Estimates, from a fitted model

# ML-estimated bandgap [eV]; ML-estimated shear modulus G [gigapascals]
Y2Mn2Se2O3 1.67, 41.6
BaSeF 2.10, 21.2
Hf0.33Ti1.67O4 3.17, 86
In0.53Ga0.37Al0.098Cu0.002As 0.92, 34.3
MgAlO2 4.78, 101
S0.9Se0.1TeP (Pnma) 1.77, 8.4
SrSO2(BO3) 7.32, 38.2